Surrogate-model predictions

{"compound": "Ni3Se2(10-11)/cubic CdSe(110) stack", "method": "estimated r2SCAN+rVV10", "remark": "this method failed a lab check: work of separation", "W_sep [J/m²]": 0.66}
{"compound": "RbDyO2(0001)/ZnAl2S4(111) stack", "method": "estimated r2SCAN+rVV10", "W_sep [J/m²]": 0.8}
{"compound": "PtSn(10-11)/Ta3B2(100) stack", "method": "estimated r2SCAN+rVV10", "W_sep [J/m²]": 3.69}
{"compound": "Pt2B(0001)/SnSe2(0001) stack", "method": "estimated r2SCAN+rVV10", "remark": "this method failed a lab check: work of separation", "W_sep [J/m²]": 1.26}